compound  space group  method  result
La3YRe4Si8IrOs3  Imm2  ML-r2SCAN  shear modulus G 86 GPa
MgZnIn  F-43m  ML-r2SCAN  ħω_p 7.75 eV